Rough figures, taken from calculations and perturbed at random

## Nb (Im-3m), B_int, bcc
approximate r2SCAN results
migration barrier (in all three dimensions): 0.93 eV